Throughout this document, values are a machine-learned model's estimates of what the named functional would produce, not calculations or measurements. Some random noise has been added.

The ML-predicted HSE06 number for the interstitial binding energy (relative to the existing neutral cluster and a distant neutral interstitial, positive if bound) of a vacant site bordered by two Ga in substitutional positions in Ge (Fd-3m) after capturing the Ti_i defect is 2.3 eV.
According to ML-predicted r2SCAN, the segregation energy (final minus initial energy as the dopant leaves the semiconductor interior for the best interface site) for the N_i defect in the interfacial region of W5Si3/Si(111) (remark: an idealized interface) equals -1.1 eV.
Next is the 1NN complex of the H_O substitutional defect with substitutional Nb on the Ge site in rutile GeO2, where ML-predicted HSE06 puts the defect binding energy (pair and separate parts all uncharged, positive means bound) at 1.1 eV.
ML-predicted HSE06 puts the binding energy for a pair of adjacent defects in polar orthorhombic HfO2 comprising Zr at a site normally held by Hf and interstitial Cr (remark: all defects neutral) at about 1.14 eV.
